crystal, space group, functional, G [GPa]
Sr4Sb2O9, "P-3c1, trigonal", ML-r2SCAN+U, 37.4
BaGe2P2, "P4_2mc, tetragonal", ML-r2SCAN, 34.6
Zr2Si3Fe, "P6_3/mmc, hexagonal", ML-PBEsol, 106
Te4Cu3, "P6/mmm, hexagonal", ML-r2SCAN+rVV10, 16.1
Cu2NiF5, Cmcm, ML-r2SCAN, 19.8
KCr5Se8, "P6_3/m, hexagonal", ML-r2SCAN+rVV10, 27.1
Ba7Ta6O21, "P6_3mc, hexagonal", ML-r2SCAN, 65
Cu8Be3TiSn4Te8Se8, Imm2, ML-r2SCAN+rVV10, 25.8